Estimates, from a fitted model

Each compound, then its ML-estimated index of refraction
BeIn₂S₄ | 2.5
LaFeS₃ (space group #62) | 3.6
BaNaEuGe₃O₉ | 1.7
RbPdBr₃ | 2.1
YGd2BrO4 | 2.0
CuH₆Si₄O₆ | 1.6
Ga₂MnCuO₆ | 2.3
Al₂SiO₁.₀₃F₄.₉₇H₀.₀₉ | 1.5
K₂Ni₂Se₃O₁₂ | 1.7
Sr₂GaAgO₄ | 2.0
RbH3AuC5N4 | 1.7
WSe₁.₈Te₀.₂ | 4.0
AlP₀.₉₉Sb₀.₀₁ | 2.8
Rb₂CaCr₂S₁₄H₁₂ (space group #14) | 2.0
BaEuCoO₄ | 2.3
Si2P2O | 2.6